# Predictions of a model fitted to DFT for materials that may not exist (not calculations)

Calculations on monolayer WSSe (S side down) supported on CoSi2 (111) with ML-r2SCAN+rVV10 yield a unrelaxed work of separation of 0.38 J/m².
With ML-r2SCAN+rVV10, we obtain for monolayer SnSe supported on TaC (100) a unrelaxed work of separation of 0.85 J/m².
With ML-r2SCAN+rVV10, we obtain for monolayer WSSe (Se side down) supported on Mg (10-10) a unrelaxed work of separation of 0.43 J/m².
With ML-r2SCAN+rVV10, we obtain for monolayer PdSe2 supported on Td-WTe2 a unrelaxed work of separation of 0.28 J/m².